Calculated results with some random noise added

crystal & space group & system & theory & remark & result \\
\hline
Hf0.5Zr0.5O2 in hafnia's polar orthorhombic form, with Hf and Zr in alternate (001) planes & - & C on O's site & approximate HSE06 & the host may rearrange around C_O(+4) & E(+4/+3) − E_VBM 3.06 eV \\
o-HfO2 & Pca21 & La on Hf's site next to Mg on Hf's site & approximate HSE06 & - & E(0/-1) − E_VBM 0.77 eV \\
α-Al2O3 & - & complex of carbon substituting for aluminum and zirconium replacing an aluminum atom & approximate HSE06 & C_Al–Zr_Al(0) has rearranged away from the named sites & +2/0 ionization level above the VBM 4.23 eV \\
hexagonal GaN & - & substitutional Be on the Ga site as a nearest neighbour of the As_N substitutional defect & approximate HSE06 & As_N–Be_Ga can rearrange into a lower defect & transition level above valence band (0/-1) 1.49 eV \\